Neural-network predictions (not simulated directly):

We ran ML-DFT-r2SCAN on BeSiPON3 (P21/m) and found that its valence-band Fröhlich constant is 1.9. We ran ML-DFT-r2SCAN on CNiPt (Imm2) and found that its universal anisotropy index (5G_V/G_R + K_V/K_R − 6) is 2.0. When a Cd-site vacancy in RbCdF3 (Pnma) (in the growth environment that most promotes this defect) is calculated with ML-r2SCAN+rVV10 with HSE06 band edges (remark: further charges may be stable), the defect formation energy at the valence band maximum (q = +2) is 3.6 eV. We ran ML-HSE06 + SOC on the In0.8125Ga0.1875As/In0.6875Al0.3125As0.125P0.875 interface, (001) orientation, at the in-plane lattice constant of In0.5625Al0.4375As and found that its predicted bandgap of In0.6875Al0.3125As0.125P0.875 is 1.7 eV. We ran ML-DFT-HSE06 on MgSc4Ga8O19 (Pm) and found that its n_max − n_min is 0.03. We ran ML-DFT-r2SCAN on a (001)-oriented La4Si2O7S3 surface (I41/amd) and found that its predicted surface gap is 3.0 eV. We ran ML-r2SCAN + SOC on Na2Li3Mg5V5O20 (Cmcm) and found that its magnitude of the conduction-band spin splitting is 0 meV. We ran ML-r2SCAN+rVV10 on Rb2Ra4Sr2Ti7O20Cl2 (Fmm2) and found that its total magnetic moment per atom is 0.00 μB per atom. When Mn5Al (P2/m) is calculated with ML-DFT-r2SCAN, the maximum local moment m_max is 3.8 μB. When Mn4SnTeS4 (R3m) is calculated with ML-HSE06+D3, the predicted minimum direct band gap is 1.5 eV. We ran ML-DFT-r2SCAN on Ba6Ca2Sn3Hg4 (Pmm2) and found that its reflectance at a wavelength of 650 nm is 50 %. We ran ML-r2SCAN+rVV10 on GaUI6 (C2/m) and found that its splitting between the top valence band and the next same-spin band is 0.16 eV. When CaDyCd8Ru2 (C2/m) is calculated with ML-DFT-r2SCAN, the C66 is 30 GPa. When Sr2Rh3Sb (P63/mmc) is calculated with ML-DFT-r2SCAN, the ρ_0λ along the best axis is 16 ×10⁻¹⁶ Ω m². When SrCr2C6 (Immm) is calculated with ML-DFT-r2SCAN, the largest local spin moment inside an integration sphere is 1.6 μB. We ran ML-DFT-r2SCAN on ZnSc3Mo2 (P4/mmm) and found that its reflectance at a wavelength of 450 nm is 50 %. We ran ML-DFT-r2SCAN on Zr6RuAs2 (P-62m) and found that its ρ·λ is 15 ×10⁻¹⁶ Ω m². When Sc6As2P3Te (R3m) is calculated with ML-DFT-r2SCAN, the unscreened free-carrier plasma energy ħω_p is 2.9 eV. We ran ML-r2SCAN shifted to the HSE06 gap on CuAl4O7 (P1) and found that its ideal solar cell efficiency for a 0.5 μm thick absorber with direct absorption only is 1 %. We ran ML-DFT-r2SCAN on a neutral Se-site vacancy in CaZrSe3 (Pnma) and found that its total magnetic moment difference (cell with one vacancy minus perfect cell) is 0.01 μB. When Zr2SiSnPt4 (Cmcm) is calculated with ML-DFT-r2SCAN, the luminous transmittance T_lum for a 10 nm thin film is 19 %. We ran ML-r2SCAN+rVV10 shifted to the HSE06 gap on TlGaAl2Br8 (R-3) and found that its direct-transition absorption coefficient α(589 nm) is 0 per μm. When a Si-for-P substitution in CaIr2P2 (P3221) (in the growth environment that most promotes this defect) is calculated with ML-r2SCAN with HSE06 band edges (remark: further charges may be stable), the defect formation energy at the valence band maximum (q = -1) is 0.6 eV. When SnTiO4 (P2/c) is calculated with ML-DFT-r2SCAN, the vibrational Helmholtz free energy at 200 K is 65 meV/atom.